Machine-learning estimates, not calculations

Compound, Symmetry, Case, Theory, Remark, Result
monoclinic HfO2, -, In atom occupying a Hf site paired with Na substituting for Hf, ML-HSE06, shallow levels aren't counted, thermodynamic +1/0 level above the valence band 0.49 eV
orthorhombic Si2N2O, -, substitutional B on the Si site with Mn at an interstitial site as its nearest neighbour, ML-predicted HSE06, shallow levels aren't counted, 0/-1 ionization level above the VBM 5 eV
wurtzite GaN, -, nearest-neighbor pair of a F interstitial and Y at a Ga site, ML-predicted HSE06, shallow levels aren't counted, transition level above valence band (0/-1) 0.63 eV
h-BN, -, first-neighbour pair formed by B at a site normally held by N and one Zn atom in place of a host B atom, ML-estimated HSE06, shallow levels aren't counted, ε(0/-1) referenced to the valence band edge 3.05 eV
α-Al2O3, R-3c, "extra, interstitial Li atom beside interstitial Fe", ML-estimated HSE06, shallow levels aren't counted, energy of the +1/-1 transition above the valence band top 7.38 eV
monoclinic ZrO2, P21/c, Co at an interstitial site adjacent to the Mo_Zr substitutional defect, ML-HSE06, shallow levels aren't counted, transition level above valence band (+2/+1) 2.98 eV
bixbyite In2O3, -, W replacing an In atom beside Mo substituting for In, ML-estimated HSE06, shallow levels aren't counted, transition level above valence band (+4/+3) 2 eV
Si-I, -, nearest-neighbour configuration of substitutional Ti on the Si site and In at a site normally held by Si, ML-estimated HSE06, shallow levels aren't counted, thermodynamic charge transition level (0/-1) from the valence band 0.41 eV
MgO, Fm-3m, substitutional Lu on the Mg site next to interstitial Cu, estimated HSE06, shallow levels aren't counted, "+3/+2 level, VBM-referenced 1.91 eV"
rutile GeO2, P42/mnm, complex of Cl replacing an O atom and K substituting for Ge, surrogate HSE06, shallow levels aren't counted, transition level for -1/-2 relative to the VBM 1.61 eV
"Hf0.5Zr0.5O2 in hafnia's polar orthorhombic form, with Hf and Zr in alternate (001) planes", -, Ga substituting for Hf beside As at an O site, ML-estimated HSE06, shallow levels aren't counted, ε(+2/0) above the valence band maximum 2.6 eV
4H-SiC, P63mc, Be at a C site paired with interstitial Ni, surrogate HSE06, shallow levels aren't counted, energy of the -1/-2 transition above the valence band top 2.45 eV
hexagonal La2O3, P-3m1, Cl_O-Hf_La pair, ML-HSE06, shallow levels aren't counted, ε(0/-1) − E_V 5 eV
wurtzite AlN, -, La at an Al site next to a W atom occupying an Al site, estimated HSE06, shallow levels aren't counted, ε(+3/+2) − E_V 1.61 eV
germanium, -, Bi_Ge-Pd_Ge complex, estimated HSE06, shallow levels aren't counted, transition level above valence band (0/-1) 0.37 eV
zircon-type HfSiO4, -, nearest-neighbor pair of interstitial H and substitutional Mo on the Hf sublattice, ML-HSE06, shallow levels aren't counted, ε(+3/+2) above the valence band maximum 2.19 eV